Surrogate-model predictions

estimated HSE06 run on diamond, K occupying one C site paired with the Ba_C substitutional defect at nearest-neighbour distance (remark: shallow levels aren't counted) finished: -1/-2 thermodynamic level (from VBM) = 3.88 eV
estimated HSE06 run on monoclinic ZrO2, F on O's site next to P on O's site finished: reaction energy gain for F_O(+1) + P_O(+1) → F_O–P_O(+2) = 0.14 eV